Estimated by a model fitted to DFT

With ML-estimated r2SCAN+rVV10, we obtain for P4/mmm CoPt(001) on Pm-3m Ni3Si(111) a work of interfacial separation of 4.37 J/m^2.